Machine-learning estimates, not calculations

copper(111)/pentatungsten trisilicide (101) interface by surrogate r2SCAN+rVV10 (remark: this method has passed no lab check, and failed one on pairs that react) → separation work 3.56 J m-2
I4/mmm ZrH2(101) on P-6m2 GaSe(0001) by surrogate r2SCAN+rVV10 (remark: this method failed a lab check: work of separation) → ideal work of separation (W_sep) 0.38 J m-2
tetragonal MnIr(112)/orthorhombic platinum digermanide (101) junction by surrogate r2SCAN+rVV10 → ideal work of separation (W_sep) 3.18 J m-2
Pnnm PtGe2(110) on P42/nmc HfO2(100) by surrogate r2SCAN+rVV10 (remark: this method failed a lab check: work of separation) → ideal work of separation (W_sep) 0.83 J m-2
cubic scandium trialuminide (111)/orthorhombic iron diselenide (001) junction by surrogate r2SCAN+rVV10 (remark: this method failed a lab check: work of separation) → ideal work of separation (W_sep) 2.08 J m-2
β-Co(110)/hexagonal close-packed lutetium(101̄1) junction by surrogate r2SCAN+rVV10 → ideal work of separation (W_sep) 4 J m-2
kesterite-type Cu₂ZnGeTe₄(001)/cubic sodium bromide (100) junction by surrogate r2SCAN+rVV10 → ideal work of separation (W_sep) 0.33 J m-2
FeB-type titanium monoboride (001)/orthorhombic SrSn(111) junction by surrogate r2SCAN+rVV10 → ideal work of separation (W_sep) 2.28 J m-2
monoclinic vanadium pentoxide (001)/cubic zinc telluride (110) junction by surrogate r2SCAN+rVV10 → ideal work of separation (W_sep) 0.47 J m-2
orthorhombic BaAu₂P₄(001)/tetragonal barium titanate (110) junction by surrogate r2SCAN+rVV10 → ideal work of separation (W_sep) 0.82 J m-2
hexagonal zinc(101̄0)/rhombohedral RbNdS₂(0001) junction by surrogate r2SCAN+rVV10 (remark: this method failed a lab check: work of separation) → ideal work of separation (W_sep) 0.3 J m-2
trigonal silicon ditelluride (101̄0)/B32 LiGa(111) junction by surrogate r2SCAN+rVV10 → ideal work of separation (W_sep) 1.39 J m-2